crystal & functional & remark & result \\
\hline
calcium stannate/BaTi0.75Zr0.25O3 heterojunction, (001) orientation, at the in-plane lattice constant of SrTiO3 & an ML model of a dielectric-dependent hybrid+SOC & this method failed a lab check & Ec(BaZr0.25Ti0.75O3) - Ec(CaSnO3) -0.89 eV \\
Ba0.5Ca0.5Zr0.5Hf0.5O3/lanthanum scandate heterojunction, (001) orientation, at the in-plane lattice constant of KTaO3 & an ML model of a dielectric-dependent hybrid+SOC & this method failed a lab check & Ec(LaScO3) - Ec(Ba0.5Ca0.5Zr0.5Hf0.5O3) 0.97 eV \\
Sr0.5Pb0.5Hf0.25Ti0.75O3/PbTi0.25Hf0.75O3 heterojunction, (001) orientation, at the in-plane lattice constant of Ba0.5Pb0.5TiO3 & an ML model of a dielectric-dependent hybrid+SOC & this method failed a lab check & Ec(PbHf0.75Ti0.25O3) - Ec(Sr0.5Pb0.5Hf0.25Ti0.75O3) 0.45 eV \\
lanthanum scandate/calcium stannate heterojunction, (001) orientation, at the in-plane lattice constant of CaZrO3 & an ML model of a dielectric-dependent hybrid+SOC & this method failed a lab check & Ec(CaSnO3) - Ec(LaScO3) -2.31 eV \\
lead titanate/KSb0.25Nb0.75O3 heterojunction, (001) orientation, at the in-plane lattice constant of SrZrO3 & an ML model of a dielectric-dependent hybrid+SOC & this method failed a lab check & Ec(KNb0.75Sb0.25O3) - Ec(PbTiO3) -0.32 eV \\
β-AlGa0.5In0.5O3/β-AlGaO3 heterojunction, (001) orientation, at the in-plane lattice constant of β-Al0.75Ga1.25O3 & an ML model of a dielectric-dependent hybrid+SOC & this method failed a lab check & Ec(β-AlGaO3) - Ec(β-AlIn0.5Ga0.5O3) 0.90 eV \\
LaSc0.75Al0.25O3/silver niobate heterojunction, (001) orientation, at the in-plane lattice constant of BaZrO3 & an ML model of a dielectric-dependent hybrid+SOC & this method failed a lab check & Ec(AgNbO3) - Ec(LaAl0.25Sc0.75O3) -3.06 eV \\
Sr0.5Pb0.5SnO3/LaScO3 on BaZr0.75Ti0.25O3(001) & an ML model of a dielectric-dependent hybrid+SOC & this method failed a lab check & Ec(LaScO3) - Ec(Sr0.5Pb0.5SnO3) 2.56 eV \\
PbTi0.25Ge0.75O3/SrGeO3 on LaAlO3(001) & an ML model of a dielectric-dependent hybrid+SOC & this method failed a lab check & Ec(SrGeO3) - Ec(PbTi0.25Ge0.75O3) -1.30 eV \\
Sr0.5Ba0.5TiO3/Pb0.5Sr0.5ZrO3 heterojunction, (001) orientation, at the in-plane lattice constant of PbSn0.75Ti0.25O3 & an ML model of a dielectric-dependent hybrid+SOC & this method failed a lab check & Ec(Sr0.5Pb0.5ZrO3) - Ec(Ba0.5Sr0.5TiO3) 1.59 eV \\
barium titanate/PbSn0.75Zr0.25O3 heterojunction, (001) orientation, at the in-plane lattice constant of PrScO3 & an ML model of a dielectric-dependent hybrid+SOC & this method failed a lab check & Ec(PbZr0.25Sn0.75O3) - Ec(BaTiO3) 0.54 eV \\
BaGe0.5Ti0.5O3/K0.5Ag0.5Ta0.75Sb0.25O3 heterojunction, (001) orientation, at the in-plane lattice constant of PbSn0.75Ti0.25O3 & an ML model of a dielectric-dependent hybrid+SOC & this method failed a lab check & Ec(K0.5Ag0.5Ta0.75Sb0.25O3) - Ec(BaTi0.5Ge0.5O3) -0.47 eV \\
β-AlGa0.5In0.5O3/β-Ga1.25Al0.75O3 heterojunction, (010) orientation, at the in-plane lattice constant of β-In0.25Ga1.75O3 & an ML model of a dielectric-dependent hybrid+SOC & this method failed a lab check & Ec(β-Al0.75Ga1.25O3) - Ec(β-AlIn0.5Ga0.5O3) 0.61 eV \\
β-AlGaO3/β-In0.25Ga1.75O3 on β-AlGaO3(−201) & an ML model of a dielectric-dependent hybrid+SOC & this method failed a lab check & Ec(β-In0.25Ga1.75O3) - Ec(β-AlGaO3) -1.00 eV \\
Sr0.5Ca0.5SnO3/LaAl0.5Y0.5O3 on LaIn0.25Y0.75O3(001) & an ML model of a dielectric-dependent hybrid+SOC & this method failed a lab check & Ec(LaAl0.5Y0.5O3) - Ec(Sr0.5Ca0.5SnO3) 3.02 eV \\
silver tantalate/lead titanate heterojunction, (001) orientation, at the in-plane lattice constant of CaZr0.5Ge0.5O3 & an ML model of a dielectric-dependent hybrid+SOC & this method failed a lab check & Ec(PbTiO3) - Ec(AgTaO3) -0.26 eV \\